formula & functional & remark & static relative permittivity \\
\hline
a-SiSbTeSe (atomic ratio Si:Sb:Te:Se = 17:17:34:32) & ML-DFT (r2SCAN) & a learned potential made the glass & 16.0 \\